At the ML-r²SCAN level, the neutral point defect Vac_P in gallium phosphide GaP7 (P-43m) (P-rich chemical potentials) shows a formation energy of 1.33 eV.

At the ML-r2SCAN+rVV10 with HSE06 band edges level, the TiN(001)/Al2O3(100) (β-gallia type) interface shows an electron barrier of 1.46 eV.

According to ML-r²SCAN, Sc10Ge12Te4Pt11 (Immm) has a shear modulus of 50 GPa.

At the ML-r²SCAN level, a (310)-oriented Ti3GeSi surface (Cmmm) shows a surface energy of 2.04 J/m².